Calculated results with some random noise added

- zinc-blende GaAs [F-43m], As at a Ga site paired with a Se_As substitution: approximate HSE06 (remark: at or just beyond a band edge in HSE06) ε(+1/-1) − E_V 1.26 eV